Surrogate-model predictions

crystal; functional; remark; work of separation W_sep [J m-2]
tetragonal LaCuOS(001) covered by orthorhombic BaPd(010); estimated r2SCAN+rVV10; this method failed a lab check: work of separation; 1.68